crystal; symmetry; case; functional; remark; result
Si₀.₈₅Na₀.₁₅O₁.₇₇₅ glass; -; -; ML-r2SCAN+rVV10; a learned potential made the glass; density 2.3 g/cm³
Sr₀.₃₄Sb₀.₁₃S₀.₅₃ glass; -; -; ML-r2SCAN+rVV10; a learned potential made the glass; Young's modulus 32 GPa
monoclinic PdSe₂O₅; C2/c, #15; N_O; ML-r2SCAN+rVV10 with HSE06 band edges; further charges may be stable; transition level above valence band (+1/0) 0.4 eV
Ta2Ti3Nb3Os4Au18; C2/m; -; ML-revTPSS; -; predicted band gap 0.0 eV
Na₂S(111)/Mg₂Sn(110) junction, coincidence cell 2; -; -; ML-r2SCAN+rVV10 with HSE06 band edges; -; valence offset (film less substrate) -2.9 eV
tetragonal AlAgSrGe₂; I4̄m2, #119; (103) slab; ML-DFT-r2SCAN; -; surface energy 0.6 J/m2
monoclinic Ni₃Zn₂SbS₈; C2/m, #12; (101̄1) slab; ML-DFT-r2SCAN; -; work function 5.3 eV
triclinic BiNpO₆H₂; P1̄, #2; at a temperature of 300 K; ML-DFT-r2SCAN; -; isotopically pure lattice thermal conductivity 2.6 W/(m K)
cubic BiNa₃Se₃; I4̄3m, #217; -; ML-r2SCAN+rVV10; -; shear modulus 12 GPa
hexagonal Co₁₂Sc₂P₇; P6̄, #174; (101̄0) slab; ML-r2SCAN+rVV10; -; work function 4.2 eV
KₓNa₁₋ₓSbO₃ (x = 0.5)/BaₓPb₁₋ₓSnO₃ (x = 0.5) heterostructure, pseudomorphic on BaSnO₃(001); -; -; an ML model of a dielectric-dependent hybrid + spin-orbit coupling; this method failed a lab check; hole barrier from the first layer into the second -0.2 eV
film of V₂Ga₅ on c-BN(001); -; -; ML-r2SCAN with HSE06 band edges; this method failed a lab check; electron barrier 3.1 eV
ZnSi2O5; P2/c; interstitial H; an ML model of the study of a defect (r2SCAN, against HSE06's band edges); further charges may be stable; defect's formation energy in mid-gap, under the growth that favours it 0.8 eV
Si₀.₅₉Zr₀.₄₁O₂ glass; -; -; ML-DFT-r2SCAN; a learned potential made the glass; static dielectric constant 9
Pmmn TaNi3(010) on Pnma GeS(100), fit 2; -; -; ML-r2SCAN+rVV10 with HSE06 band edges; this method failed a lab check; electron barrier 0.7 eV
Hf₀.₅₇Zr₀.₃₂Y₀.₁₁O₁.₉₄₅ glass; -; -; ML-DFT-r2SCAN; a learned potential made the glass; static dielectric constant 21